Neural-network predictions for known or invented materials

When a neutral Bi vacancy in Bi2O(SeO4)2 (P-1) (Bi-rich) is calculated with ML-DFT (r2SCAN), the defect formation energy is 6.97 eV. We ran ML-DFT (r2SCAN) on a neutral nitrogen vacancy in AlAsMg2N4 (Pmn21) (N-rich regime) and found that its defect formation energy is 2.90 eV.